| Compound | Symmetry | Method | Electronic polarisability [Å³ per formula unit] |
|---|---|---|---|
| calcium hafnium copper telluride Ca3Hf3CuTe28 | #220 | ML-HSE06 | 85 |